Estimated by a model fitted to DFT

estimated r2SCAN meta-GGA predicts that Na migration by the vacancy mechanism in Ti (P63/mmc) (hcp, on Ti's site, paired with a vacancy of Ti) has a migration barrier of 1.07 eV. estimated r2SCAN meta-GGA predicts that interstitial Lu diffusion in 4H-SiC (q = +3) has a migration barrier of 2.36 eV. estimated HSE06 hybrid DFT predicts that interstitial Ti diffusion in wurtzite ZnO (q = +2) has a migration barrier of 1.19 eV. ML-predicted HSE06 hybrid DFT gives Zn-vacancy-assisted migration of Zn-site Hf in zincblende ZnSe (q = 0) a migration barrier of 1.65 eV. surrogate r2SCAN meta-GGA gives interstitial N diffusion in zincblende BAs (q = 0) a migration barrier of 1.53 eV. estimated r2SCAN meta-GGA gives Zr-vacancy-assisted migration of Zr-site Al in monoclinic ZrO2 (q = -5) a migration barrier of 2.25 eV. surrogate HSE06 hybrid DFT predicts that Li migration by the vacancy mechanism in GaN (P63mc) (wurtzite, on Ga's site, paired with a vacancy of Ga, charge -5) has a migration barrier of 1.96 eV. estimated r2SCAN meta-GGA predicts that interstitial B diffusion in rhombohedral LaAlO3 (q = -1) has a migration barrier of 1.64 eV.